# Estimates from a network trained on simulations for known or invented materials (not simulated directly)

Th2CN (P4/mmm, No. 123) by ML-r2SCAN => mean sound speed 3.21 km/s
L10 MnPt(100) surface by ML-r2SCAN => tensile surface stress averaged over directions 1.16 N/m
CaLa3Ag8 (R3m, No. 160) by ML-r2SCAN => daylight through a 10 nm film 38.8 %
MgInAg4Pt2 (P4/mmm) by ML-r2SCAN => Poisson ratio 0.363
Pm-3m MgAg(100) on P42/mmc PtS(101) by ML-r2SCAN+rVV10 => shortest distance across 2.41 Å
Li8Sc4Ag9I3 (P-3m1, No. 164) by ML-r2SCAN => sunlight absorbed by an opaque piece 44.1 %
Sr3BiN(110) [Pm-3m] with a BaTiO3(11-20) [R3m] overlayer by ML-r2SCAN+rVV10 with HSE06 band edges => conduction offset (film less substrate) -0.67 eV
VFeAu2 (Cmm2, No. 35) by ML-r2SCAN => sunlight absorbed by an opaque piece 39.0 %
DyZn2 (Imma, No. 74) by ML-r2SCAN => hydrostatic bulk modulus 74 GPa
SbN (Fm-3m, No. 225) by ML-r2SCAN => Young's modulus 186 GPa
Ba2Sn2Ge2Ir3Au (R3m, No. 160) by ML-r2SCAN => interband ε2 (3 eV) 8.5
La8In2Co4Te5As2 (P-3m1, No. 164) by ML-r2SCAN+rVV10 => reflectance (dip in reflectance) 33.6 %
SrBiV2O8 (P-3m1) by ML-r2SCAN+U => reflectance (450 nm) 14.7 %
Be5Bi3Sb3OsAu18 (P4/mmm, No. 123) by ML-r2SCAN => states at Fermi level with spin-orbit coupling 0.369 per eV per atom
AgNi2Ge2 (I4/mmm) by ML-r2SCAN => highest phonon frequency 287 cm-1
NaIrH2Cl8 (C2/m) by ML-r2SCAN+rVV10 => electron mass (along c) 4.7 m_e